Surrogate-model predictions

Nb₂B₃(010)/scandium tantalate (010); ML-predicted r²SCAN+rVV10 (remark: this method failed a lab check: work of separation); work of interfacial separation 1.85 J m⁻²
aluminum(111)/diniobium carbide (0001) interface; ML-predicted r²SCAN+rVV10 (remark: this method has passed no lab check, and failed one on pairs that react); work of separation (WoS) 3.94 J m⁻²
Fd-3m ZnRh2O4(100) on Fm-3m NaCl(100); ML-predicted r²SCAN+rVV10; work of interfacial separation 0.69 J m⁻²
vanadium phosphide (10-10)/AuZn(100); ML-predicted r²SCAN+rVV10; work of interfacial separation 2.08 J m⁻²
I-4 Ni3P(110) on Fm-3m Pt(100); ML-predicted r²SCAN+rVV10; work of interfacial separation 3.5 J m⁻²
niobium(110)/tantalum pentoxide (100) interface; ML-predicted r²SCAN+rVV10 (remark: this method failed a lab check: a work of adhesion's change between two substrates); work of separation (WoS) 2.15 J m⁻²
rubidium hydride (110)/aluminum antimonide (100); ML-predicted r²SCAN+rVV10; work of interfacial separation 1.19 J m⁻²
Fm-3m ThN(100) on Pm-3m YAg(110); ML-predicted r²SCAN+rVV10; work of interfacial separation 1.62 J m⁻²
Ta₂Ni(101)/TiRe(111); ML-predicted r²SCAN+rVV10; work of interfacial separation 6.12 J m⁻²
LaRh₂(111)/diiridium phosphide (111); ML-predicted r²SCAN+rVV10; work of interfacial separation 2.97 J m⁻²
zinc selenide (110)/phosphorus pentoxide (100); ML-predicted r²SCAN+rVV10; work of interfacial separation 0.2 J m⁻²
aluminum antimonide (110)/rubidium calcium fluoride (100); ML-predicted r²SCAN+rVV10; work of interfacial separation 0.57 J m⁻²
zinc(0001)/Si-terminated lanthanum oxyorthosilicate (010) interface; ML-predicted r²SCAN+rVV10 (remark: this method failed a lab check: a work of adhesion's change between two substrates); work of separation (WoS) 0.51 J m⁻²
YAg(100)/diiron boride (211); ML-predicted r²SCAN+rVV10; work of interfacial separation 3.88 J m⁻²
P-3m1 MgI2(01-11) on P-3m1 SrZn2P2(10-11); ML-predicted r²SCAN+rVV10; work of interfacial separation 0.55 J m⁻²
tantalum disulfide (0001)/aluminum tantalate (010); ML-predicted r²SCAN+rVV10 (remark: this method failed a lab check: work of separation); work of interfacial separation 0.29 J m⁻²
TmAu(110)/titanium disulfide (0001); ML-predicted r²SCAN+rVV10 (remark: this method failed a lab check: work of separation); work of interfacial separation 2.04 J m⁻²
cadmium tin arsenide (100)/copper aluminum ditelluride (001); ML-predicted r²SCAN+rVV10; work of interfacial separation 1.49 J m⁻²
BaAg₅(11-21)/Hf₃Te₂(001); ML-predicted r²SCAN+rVV10; work of interfacial separation 0.77 J m⁻²
Pm-3m SrMg(100) on Fm-3m Ac(100); ML-predicted r²SCAN+rVV10; work of interfacial separation 1.72 J m⁻²
indium phosphide (110)/rubidium hexachloroplatinate (110); ML-predicted r²SCAN+rVV10; work of interfacial separation 0.29 J m⁻²
hafnium oxide (010) (Pbca)/SrZn₂As₂(0001); ML-predicted r²SCAN+rVV10; work of interfacial separation 0.91 J m⁻²
Pm-3m Ba3SnO(100) on Pnma CaSnO3(010); ML-predicted r²SCAN+rVV10 (remark: this method failed a lab check: work of separation); work of interfacial separation 2.59 J m⁻²
P63/mmc Ru(10-11) on P21/c LaVO4(010); ML-predicted r²SCAN+rVV10 (remark: this method failed a lab check: work of separation); work of interfacial separation 1.21 J m⁻²
Fd-3m SrPd2(100) on Fd-3m LaRh2(100); ML-predicted r²SCAN+rVV10; work of interfacial separation 3.36 J m⁻²
Pt₂Ge(10-10)/niobium triselenide (001); ML-predicted r²SCAN+rVV10; work of interfacial separation 1.16 J m⁻²
LaRu₂(100)/Ti₃AlN(110); ML-predicted r²SCAN+rVV10; work of interfacial separation 4.3 J m⁻²
indium(101)/niobium ditelluride (20-1); ML-predicted r²SCAN+rVV10; work of interfacial separation 0.66 J m⁻²
titanium(10-10)/LaZn₅(10-10); ML-predicted r²SCAN+rVV10; work of interfacial separation 3.36 J m⁻²
Pm-3m TbMg(110) on I4/mmm Sr3Ti2O7(001); ML-predicted r²SCAN+rVV10 (remark: this method failed a lab check: work of separation); work of interfacial separation 1.45 J m⁻²
magnesium germanium phosphide (110)/hafnium silicate (101); ML-predicted r²SCAN+rVV10; work of interfacial separation 1.21 J m⁻²
Nb₃S₄(10-10)/rhombohedral indium monoselenide (0001); ML-predicted r²SCAN+rVV10 (remark: this method failed a lab check: work of separation); work of interfacial separation 0.74 J m⁻²